Machine-learning estimates, not calculations

{"formula": "3C-SiC", "case": "N_C-K_i pair", "xc": "estimated HSE06", "binding energy (positive if they attract) (N_C(+1) + K_i(+1) + 2 e⁻ → N_C–K_i(0)) [eV]": -0.16}
{"formula": "polar orthorhombic HfO2", "case": "nearest-neighbour configuration of one Si atom in place of a host Hf atom and Lu substituting for Hf", "xc": "ML-predicted HSE06", "remark": "shallow levels aren't counted", "ε(+1/0) above the valence band maximum [eV]": 0.62}